Rough figures, taken from calculations and perturbed at random

approximate HSE06 run on HfZrO4 (space group Pc), vacancy on the O sublattice and a single H interstitial side by side, an ordered alloy (remark: the atom fills the vacancy) finished: energy of the +3/+1 transition above the valence band top = 2.7 eV
approximate HSE06 run on α-quartz SiO2, substitutional Ge on the Si site adjacent to a single Hf atom replacing Si finished: transition level above valence band (0/-1) = 6.87 eV
approximate HSE06 run on InGaZnO4 (space group P2/m), substitutional F on the O sublattice next to N on the O site, an ordered alloy finished: transition level above valence band (+3/+1) = 0.48 eV
approximate HSE06 run on wurtzite GaN (space group P63mc), V_N defect directly beside the As_N substitutional defect finished: ε(+3/+1) above the valence band maximum = 1.04 eV
approximate HSE06 run on anatase TiO2, 1NN complex of a vacancy left by a missing Ti atom with a vacancy on the O sublattice (remark: the host may rearrange around v_O–v_Ti(+2); a lower state of v_O–v_Ti(+2) may be missing; the host may rearrange around v_O–v_Ti(+1)) finished: ε(+2/+1) − E_V = 1.27 eV
approximate HSE06 run on α-Al2O3 (space group R-3c), Y on the Al sublattice and La substituting for Al on neighbouring sites finished: (0/-1) level measured from the valence band maximum = 8.45 eV
approximate HSE06 run on CuAu-I ordered InGaAs2 (space group P-4m2), nearest-neighbor pair of a V_Ga vacancy and Te in place of one As atom, an ordered alloy finished: position of the -1/-2 level above the VBM = 0.16 eV
approximate HSE06 run on rock-salt MgO, B_Mg-V_Mg pair finished: +2/+1 thermodynamic level (from VBM) = 0.55 eV
approximate HSE06 run on rutile SnO2, C at an O site finished: ε(+2/-1) above the valence band maximum = 2.73 eV
approximate HSE06 run on 4H-SiC, Mg substituting for Si and P at a site normally held by Si on neighbouring sites finished: energy of the 0/-1 transition above the valence band top = 0.64 eV
approximate HSE06 run on monoclinic HfO2 (space group P21/c), Ca occupying one Hf site with one Sn atom in place of a host Hf atom as its nearest neighbour (remark: the host may rearrange around Ca_Hf–Sn_Hf(0)) finished: transition level above valence band (0/-2) = 1.03 eV
approximate HSE06 run on wurtzite ZnO (space group P63mc), first-neighbour pair formed by a single H interstitial and a vacancy left by a missing O atom (remark: the atom fills the vacancy) finished: +3/+1 level relative to the VBM = 1.17 eV
approximate HSE06 run on rhombohedral LaAlO3, interstitial H beside a missing Al atom (remark: the host may rearrange around v_Al–H_i(+2); the host may rearrange around v_Al–H_i(+1)) finished: (+2/+1) level measured from the valence band maximum = 0.62 eV
approximate HSE06 run on diamond cubic Si (space group Fd-3m), platinum atom occupying a silicon site finished: E(+2/+1) − E_VBM = 0.3 eV
approximate HSE06 run on h-BN, aluminum at a boron site paired with a missing nitrogen atom finished: ε(+1/0) above the valence band maximum = 2.81 eV
approximate HSE06 run on bixbyite Y2O3, Si_Y substitutional defect with the N-on-O substitution as its nearest neighbour (remark: N_O–Si_Y(+5) has rearranged away from the named sites; N_O–Si_Y(+5) may not be converged) finished: ε(+5/+4) above the valence band maximum = 1.15 eV
approximate HSE06 run on bixbyite In2O3, nearest-neighbor pair of Ge substituting for In and C on the O site (remark: at or just beyond a band edge in HSE06) finished: transition level above valence band (+3/0) = 2.94 eV
approximate HSE06 run on zinc-blende GaAs (space group F-43m), Se_As substitution beside gallium replacing an arsenic atom (remark: at or just beyond a band edge in HSE06) finished: +2/+1 level, VBM-referenced = 0.39 eV
approximate HSE06 run on hexagonal La2O3, Al in place of one La atom finished: transition level above valence band (0/-1) = 5.12 eV
approximate HSE06 run on hafnon, HfSiO4, N at a site normally held by O adjacent to La substituting for Hf finished: 0/-1 level relative to the VBM = 2.23 eV
approximate HSE06 run on cubic diamond (C), N on C's site next to S on C's site finished: energy of the +2/+1 transition above the valence band top = 0.35 eV
approximate HSE06 run on bulk 2H-MoS2, Se on S's site next to a vacancy of Mo finished: transition level above valence band (-1/-2) = 0.81 eV
approximate HSE06 run on quartz-type GeO2, Hf_Ge-Hf_Ge complex finished: transition level above valence band (+1/0) = 1.19 eV
approximate HSE06 run on zinc-blende GaP, H interstitial as a nearest neighbour of a vacant P site (remark: v_P–H_i can rearrange into a lower defect) finished: (+2/0) level measured from the valence band maximum = 1.11 eV